At the ML-DFT-r2SCAN level, Zr6RhC5 (Immm) shows an atomization energy per atom of 7.4 eV/atom.
According to ML-r2SCAN+rVV10, W8H4CuN4RhS4 (P42/mmc) has an atomization energy per atom of 5.8 eV/atom.
According to ML-DFT-r2SCAN, HfCuSnGe (P4/nmm) has an atomization energy per atom of 4.6 eV/atom.
At the ML-r2SCAN+rVV10 level, Pt2RuTe3 (Pca21) shows an atomization energy per atom of 4.7 eV/atom.
According to ML-r2SCAN+rVV10, Th4Ca3Se (I4/mmm) has an atomization energy per atom of 4.6 eV/atom.
According to ML-DFT-r2SCAN, LaAlV2O8 (P-3m1) has an atomization energy per atom of 6.3 eV/atom.
According to ML-DFT-r2SCAN, Mg15Al4Ga8Ge3 (P4/mmm) has an atomization energy per atom of 2.6 eV/atom.
At the ML-DFT-r2SCAN level, SrCuYTe3 (Cmcm) shows an atomization energy per atom of 4.2 eV/atom.
At the ML-r2SCAN+rVV10 level, Mo2CrSi6 (C222) shows an atomization energy per atom of 5.3 eV/atom.
At the ML-DFT-r2SCAN level, Y5Zn2Ge2 (P6mm) shows an atomization energy per atom of 4.1 eV/atom.
According to ML-DFT-r2SCAN, Yb19Zr9Tl8C3 (P3) has an atomization energy per atom of 3.8 eV/atom.
At the ML-r2SCAN+rVV10 level, Cu2RuO3 (C2/m) shows an atomization energy per atom of 4.7 eV/atom.
According to ML-DFT-r2SCAN, Cr5AuGa2 (P-4m2) has an atomization energy per atom of 3.3 eV/atom.
At the ML-DFT-r2SCAN level, Hf4Ta2N3As3 (C2/c) shows an atomization energy per atom of 6.7 eV/atom.
At the ML-DFT-r2SCAN level, Ca2Ir3ZnMg4 (P-4m2) shows an atomization energy per atom of 3.7 eV/atom.
At the ML-DFT-r2SCAN level, Al6GaTe9S (Cm) shows an atomization energy per atom of 3.3 eV/atom.
At the ML-r2SCAN+rVV10 level, ordered Hg0.25Cd0.75S (I-42m) shows an atomization energy per atom of 2.8 eV/atom.
According to ML-DFT-r2SCAN, Sr2RhCu3Sn4 (P-4m2) has an atomization energy per atom of 3.8 eV/atom.
According to ML-r2SCAN+rVV10, C16H16N2 (Cc) has an atomization energy per atom of 5.0 eV/atom.
At the ML-DFT-r2SCAN level, YTa3Al2N8 (P-4m2) shows an atomization energy per atom of 6.6 eV/atom.
According to ML-DFT-r2SCAN, Zn8Ga (I4/mmm) has an atomization energy per atom of 1.7 eV/atom.
According to ML-DFT-r2SCAN, VZnAgPd12Rh5 (P4/nmm) has an atomization energy per atom of 4.4 eV/atom.
At the ML-DFT-r2SCAN level, YPdRuO5 (P21/m) shows an atomization energy per atom of 5.4 eV/atom.
At the ML-DFT-r2SCAN level, Ga6FeZr3 (P21/m) shows an atomization energy per atom of 4.4 eV/atom.